# Estimates from a network trained on simulations for materials that may not exist

In4B (P2/m), (100) face by ML-r2SCAN meta-GGA => H adsorption energy (r2SCAN) 0.36 eV
Zr12Sn3RuO32 (R3m) by ML-r2SCAN and HSE06 => low-frequency dielectric constant 27.3
monolayer antimonene/Ag (110) by ML-r2SCAN+rVV10 with HSE06 band edges (remark: this method failed a lab check) => Schottky barrier height for electrons 0.60 eV
Sc2SiGa3 (R-3m) by ML-r2SCAN meta-GGA => plasma energy 4.41 eV
C20H19Br (P-1) by ML-r2SCAN+rVV10 => hole effective mass 7.7 m_0
La2SnO4 (P21), V(O) by ML-r2SCAN with HSE06 band edges (remark: further charges may be stable) => (1+/0) defect level above the top of the valence band 1.95 eV
Co3NbO8 (Cc), (310) face, from the bulk band edges by ML-HSE06 hybrid DFT => ionization potential 7.78 eV
BaCa2Ga2 (C2/m) by ML-r2SCAN meta-GGA => predicted electronic band gap 0.00 eV
monolayer BiOCl/ZrSiSe by ML-r2SCAN+rVV10 with HSE06 band edges (remark: this method failed a lab check) => Schottky barrier height for electrons 0.22 eV
TiGa6FeNiIr7 (F-43m) by ML-r2SCAN meta-GGA => electrical resistivity at 300 K 33.2 μΩ·cm
CsNb3Ge5 (C2/c), (001) face by ML-GGA-PBEsol => surface energy per unit area 0.24 J m⁻²
Hf3Ru2OsB3 (P2/m), (110) face by ML-r2SCAN meta-GGA => work function φ 3.91 eV